Crystal  Symmetry  Theory  Efficiency of an ideal solar cell 0.5 μm thick by direct absorption [%]
Ce3 La2 N6  C2/m, no. 12  ML-r2SCAN shifted to the HSE06 gap  16.5
As4 Bi4 Fe3 Ni3 O24  P21, no. 4  ML-r2SCAN shifted to the HSE06 gap + SOC  5.1
O3 Ti1 Zn1  P4mm, no. 99  ML-r2SCAN shifted to the HSE06 gap  0.0
H2S  C2221  ML-r2SCAN+rVV10 shifted to the HSE06 gap  0.0
Cl8 Np1 Pb1 Tl2  P2/m, no. 10  ML-r2SCAN+rVV10 shifted to the HSE06 gap  9.6
Ca1 Se2 Sn1  P4/nmm, no. 129  ML-r2SCAN+rVV10 shifted to the HSE06 gap  22.6
C12H10I3N3O2  P-1, no. 2  ML-r2SCAN+rVV10 shifted to the HSE06 gap  8.7
O7 Pb2 Y2  P-1, no. 2  ML-r2SCAN+U shifted to the HSE06 gap  10.7
In2TeS4  I4/m  ML-r2SCAN shifted to the HSE06 gap  6.8
Ca1 F8 In2  C2/m, no. 12  ML-r2SCAN shifted to the HSE06 gap  0.0
Cu2 Ga1 O7 Sr2 Tl1  Ima2, no. 46  ML-r2SCAN shifted to the HSE06 gap  6.9
Cd1 I8 In2  C2/m, no. 12  ML-r2SCAN+rVV10 shifted to the HSE06 gap  7.3
CsAuSe3  Cmc21  ML-r2SCAN+rVV10 shifted to the HSE06 gap  21.4
Ba1 F4 Sr1  I41/amd, no. 141  ML-r2SCAN+U shifted to the HSE06 gap  0.0
Cu1 O24 Sb3 V6  R3, no. 146  ML-r2SCAN shifted to the HSE06 gap  7.2
Cs1 Na2 P1 S4  Cmcm, no. 63  ML-r2SCAN shifted to the HSE06 gap + SOC  0.3
Cd1 O2 Se1 Zn2  Pca21, no. 29  ML-r2SCAN+rVV10 shifted to the HSE06 gap  26.3
Ba3 Bi2 S4 Te2  R-3m, no. 166  ML-r2SCAN shifted to the HSE06 gap + SOC  17.6
Cd1 F1 H2 Rb1  P3m1, no. 156  ML-r2SCAN+rVV10 shifted to the HSE06 gap  0.0
S1 Sr5 Te4  Immm, no. 71  ML-r2SCAN+rVV10 shifted to the HSE06 gap  3.3
B2 Fe1 O6 Ti1  P-31c, no. 163  ML-r2SCAN shifted to the HSE06 gap  8.5
Cs2 O2 Pt1 Rb1  Pnnm, no. 58  ML-r2SCAN+rVV10 shifted to the HSE06 gap  12.7
CsKSb2S4  C2  ML-r2SCAN+rVV10 shifted to the HSE06 gap  9.4
TlGd(CO3)2  C2/c  ML-r2SCAN shifted to the HSE06 gap  0.0
Se8 Ti1 Zr3  R-3m, no. 166  ML-r2SCAN+rVV10 shifted to the HSE06 gap  14.4
aluminum orthoborate (AlBO3)  Pna21, no. 33  ML-r2SCAN shifted to the HSE06 gap  0.0
Ca1 I1 N1 Zn1  Pnma, no. 62  ML-r2SCAN shifted to the HSE06 gap  0.7
Al2 Cl8 I14 Li6 Mn7  R-3, no. 148  ML-r2SCAN+U+rVV10 shifted to the HSE06 gap  1.0
Cs2 Na1 O14 Si4 Th2  P2/m, no. 10  ML-r2SCAN+U shifted to the HSE06 gap  1.1
TlBi2S4Cl  P4/mmm  ML-r2SCAN shifted to the HSE06 gap  19.8
Sr2H2IBr  P4mm  ML-r2SCAN+rVV10 shifted to the HSE06 gap  0.0
tetracalcium aluminoferrite (Ca2FeAlO5)  P21/m, no. 11  ML-r2SCAN+U shifted to the HSE06 gap  0.3